# Properties predicted by machine learning for known or invented materials (not simulated directly)

- Zn3ScY2 (P-3m1, no. 164): ML-r2SCAN meta-GGA ρ × λ (best axis) 13.9 ×10⁻¹⁶ Ω m²
- CoScO(CO4) (P21/c): ML-HSE06 hybrid DFT double refraction 0.184
- Al4Ga2Fe (I4/mmm, no. 139): ML-r2SCAN meta-GGA ρ_calc 4.52 g/cm³
- Sn4AuPd2 (P312, no. 149): ML-r2SCAN meta-GGA colour parameter L* 86.4
- Ni5SrP3 (Cmcm, no. 63): ML-r2SCAN meta-GGA interband ε2 at 0.75 eV 39.0
- ZnMn5O12 (C2/m): ML-HSE06 hybrid DFT optical polarizability 29.1 Å³ per formula unit
- Zr3Ba2O8 (C2/m, no. 12), V_O^{0}: ML-r2SCAN meta-GGA change in total supercell magnetisation on introducing a vacancy 0.004 Bohr magnetons
- RuCuCaGe2 (I-4m2, no. 119): ML-r2SCAN meta-GGA P-wave velocity VP 4.99 km s⁻¹